Rough figures, taken from calculations and perturbed at random.

For Mo2N on ZnO(000-1) (remark: this method failed its lab check), the hole barrier at the approximate r²SCAN with HSE06 band edges level of theory is about 2.92 eV.
At the approximate r²SCAN+rVV10 with HSE06 band edges level, the hole barrier for 1L-GaSe supported on ZrSiTe (remark: this method failed a lab check: a barrier's change between two contacts, against spectra) is 1.4 eV.
Our approximate r²SCAN with HSE06 band edges estimate of the hole barrier for NbIr3 on ZnO(10-10) (remark: this method failed its lab check) is about 1.70 eV.
The value we adopt for the approximate r²SCAN with HSE06 band edges hole barrier of Ni2Si in contact with ZnS(001) (remark: this method failed a lab check: a barrier's change between two contacts on one III–V crystal; this method failed a lab check: a barrier's change between two nitrides or other such compounds on Si or Ge) is 1.9 eV.
For ZrBi in contact with SiGe(110) (remark: this method failed its lab check), the approximate r²SCAN with HSE06 band edges hole barrier is 0.40 eV.
Property: hole barrier; system: tetragonal Nb3B2(100) on a trigonal SiO2(10-10) substrate (remark: this method failed a lab check: a barrier's change between two metals on one substrate); approximate r²SCAN+rVV10 with HSE06 band edges value: 3.71 eV.
With the approximate r²SCAN with HSE06 band edges functional, the hole barrier for Ca in contact with ZnO(0001) (remark: this method failed its lab check) works out to 2.3 eV.
